Machine-learning estimates for known or invented materials:

With ML-r2SCAN, we obtain for ZrTa2TiCr2O12 (space group P-1) an average electron effective mass of 2.4 m_e.

With ML-r2SCAN+rVV10, we obtain for Sr$_{8}$As$_{5}$Br (space group I$\bar{4}$) an average electron effective mass of 0.4 m_e.

With ML-r2SCAN+U, we obtain for ZnCr$_{2}$F$_{12}$ (space group P$\bar{1}$) an average electron effective mass of 13 m_e.

Calculations on C9H25NOPbSi2 (space group P-1, #2) with ML-r2SCAN+rVV10 yield an average electron effective mass of 1.7 m_e.

With ML-r2SCAN+rVV10, we obtain for Fr$_{2}$CsEuCl$_{6}$ (space group Fmm2) an average electron effective mass of 13 m_e.

Calculations on Na$_{4}$BaCl$_{6}$ (space group Cmcm) with ML-r2SCAN+rVV10 yield an average electron effective mass of 1.1 m_e.

With ML-r2SCAN+rVV10, we obtain for AgBiSnS$_{3}$ (space group P2$_{1}$/m) an average electron effective mass of 0.4 m_e.

Calculations on Cd$_{2}$CoPuO$_{6}$ (space group Fm$\bar{3}$m) with ML-r2SCAN+U yield an average electron effective mass of 8 m_e.

With ML-r2SCAN+rVV10, we obtain for K$_{3}$CeU$_{2}$Te$_{6}$ (space group C2/m) an average electron effective mass of 0.7 m_e.

Calculations on RbSnSeS2 (space group Pc) with ML-r2SCAN+rVV10 yield an average electron effective mass of 0.6 m_e.

With ML-r2SCAN+U, we obtain for allochalcoselite (PbCu$_{6}$O$_{2}$(SeO$_{3}$)$_{2}$Cl$_{5}$) an average electron effective mass of 5 m_e.

With ML-r2SCAN, we obtain for Sc$_{3}$AlSe$_{6}$ (space group P1) an average electron effective mass of 1.0 m_e.

With ML-r2SCAN+rVV10, we obtain for C$_{6}$H$_{10}$Cl$_{4}$CoN$_{8}$ (space group P2$_{1}$/c) an average electron effective mass of 19 m_e.

With ML-r2SCAN+rVV10, we obtain for Cs$_{2}$TaSeCl$_{5}$ (space group I4mm) an average electron effective mass of 1.9 m_e.

Calculations on Sr$_{3}$Li$_{7}$Mg$_{2}$Al$_{3}$N$_{8}$ (space group R$\bar{3}$m) with ML-r2SCAN yield an average electron effective mass of 0.7 m_e.

With ML-r2SCAN+U, we obtain for MnZrV$_{2}$O$_{6}$ (space group P1) an average electron effective mass of 10 m_e.

Calculations on Rb$_{2}$PbS$_{3}$ (space group C2/m) with ML-r2SCAN+rVV10 yield an average electron effective mass of 0.7 m_e.

Calculations on Fr9Mg2H24Ir3Os (space group Fm-3m) with ML-r2SCAN yield an average electron effective mass of 0.7 m_e.

With ML-r2SCAN, we obtain for CdZnSe2 (space group I-42d) an average electron effective mass of 0.11 m_e.

With ML-r2SCAN, we obtain for Cs4TiO4 (space group P-1) an average electron effective mass of 0.6 m_e.

With ML-r2SCAN+rVV10, we obtain for MgSc$_{2}$S$_{4}$ (space group Pbam) an average electron effective mass of 0.7 m_e.

Calculations on LaPS$_{4}$ (space group C2) with ML-r2SCAN+rVV10 yield an average electron effective mass of 1.2 m_e.

With ML-r2SCAN, we obtain for GeSb$_{2}$O$_{5}$ (space group Cmc2$_{1}$) an average electron effective mass of 0.7 m_e.

Calculations on K$_{6}$ZnSe$_{4}$ (space group P6$_{3}$mc) with ML-r2SCAN+rVV10 yield an average electron effective mass of 0.3 m_e.